Predictions of a model fitted to DFT for real and hypothetical materials:

monoclinic KCoHfS$_3$ (space group P2$_1$/m) by ML-DFT-r2SCAN -> predicted E$_g$^dir (with SOC) 0.49 eV
Cd11Co11Sn16 (space group P-1) by ML-DFT-r2SCAN -> abs(P(E$_F$)) 0.8 %
orthorhombic Ra$_2$SrBiO$_5$ (space group Cmc2$_1$) by ML-DFT-r2SCAN -> mass density 7.88 g cm⁻³
Cd5Te4S (space group I-4) by ML-r2SCAN+rVV10 -> Poisson coefficient 0.362
amorphous As74Sn26 oxide by ML-r2SCAN with HSE06's shift (remark: a learned potential made the glass; this method failed a lab check) -> refractive index at a wavelength of 633 nm 1.831
cubic GaAs(110)/orthorhombic Ag$_2$SO$_4$(001) heterointerface, fit 2 by ML-r2SCAN+rVV10 with HSE06 band edges -> conduction band offset ΔE$_c$ (positive if lower in the substrate) 0.05 eV
orthorhombic Co$_2$(AsS$_4$)(SF) (space group Pnnm) by ML-r2SCAN+U -> 66 component of the elastic stiffness tensor in Voigt notation 30.6 GPa
trigonal Cs$_3$P$_2$I$_9$ (space group P$\bar{3}$m1) by ML-r2SCAN+rVV10 shifted to the HSE06 gap -> ideal solar cell efficiency η (thickness L = 0.5 μm, direct absorption) 24.2 %
orthorhombic calcium magnesium silicide (space group Pmmm) by ML-DFT-r2SCAN -> interband contribution to ε$_2$ at 1 eV 1.66
Zn2As2O7 (space group C2/c) by ML-r2SCAN+rVV10 shifted to the HSE06 gap -> Δn(589 nm) 0.035
orthorhombic MnCoAsF (space group Pmmn) by ML-r2SCAN+rVV10 -> largest local moment 4.0 μB
K2W2O7 (space group P-1) by ML-r2SCAN shifted to the HSE06 gap -> direct absorption onset at α = 1 μm⁻¹ 5.17 eV